These calculated values have been blurred a little, so none is exact.

Question: For the Si/Si0.75Ge0.25(001) heterojunction with F incorporated interstitially at the interface (1.66×10¹⁴ per cm²) (remark: the alloy is an ordered stand-in), what is the segregation energy (from the interior of Si) in approximate HSE06? Answer: about 0.0 eV.
We consider a substitutional Be impurity (Ge or Si site) at the Si0.75Ge0.25-on-Si(110) interface (0.6×10¹⁴ per cm²) (remark: the alloy is an ordered stand-in), for which the approximate r2SCAN segregation energy (from the interior of Si0.75Ge0.25) is 0.0 eV.
The short answer is that the approximate r2SCAN vacancy formation energy for vanadium migration by the vacancy mechanism in Ta (Im-3m, bcc, on Ta's site, paired with a vacancy of Ta) is about 3.23 eV.
The approximate r2SCAN prediction for the upper bound on the migration barrier (in all three dimensions) of vacancy-mediated Sc diffusion on the Hf sublattice in polar orthorhombic hafnium(IV) oxide (q=-5) (remark: The guest and the vacancy have formal charges of one sign, so they may repel, and be kept together only by the definition; The r2SCAN search in 96 sites also met a path whose top is at only about 2.2 eV) is about 3.72 eV.
Result for 1L-CaI2/1L-MoSi2N4 (remark: this method failed a lab check: barrier for holes), approximate r2SCAN+rVV10 with HSE06 band edges level, hole barrier from the lower sheet into the upper: 1.39 eV.
Note that the approximate r2SCAN segregation energy (from the interior of Si0.75Ge0.25) for S in place of Ge or Si at the interface of Si on Si0.75Ge0.25(001) (0.83×10¹⁴ per cm²) (remark: the alloy is an ordered stand-in) is -0.03 eV.
Based on approximate HSE06, the binding energy (positive if they attract) (between neutral defects) for Si on C's site next to interstitial F in 4H-SiC (P63mc) is estimated at 1.5 eV.
For a pair made of the Zn vacancy and substitutional Li on the Zn site in wurtzite zinc monoxide, the transition level above valence band (0/-1) at the approximate r2SCAN level of theory is about 0.28 eV.
Property: segregation energy (from the interior of Al0.5Ga0.5As); system: Te in place of As at the interface of Al0.5Ga0.5As on GaAs(001) (0.78×10¹⁴ per cm²); approximate r2SCAN value: about -0.1 eV.
Our approximate dielectric-dependent hybrid with spin–orbit coupling estimate of the electron barrier from the first layer into the second for β-In0.5Ga1.5O3/β-Al1.25In0.5Ga0.25O3 on β-Al1.25In0.5Ga0.25O3(010) is 0.9 eV.
For Sb in place of Ge or Si at the interface of Ge on Si(001) (1.69×10¹⁴ per cm²), we find the approximate HSE06 energy relative to the main interface site (in place of Si, in the interior of Si) to be about 0.04 eV.
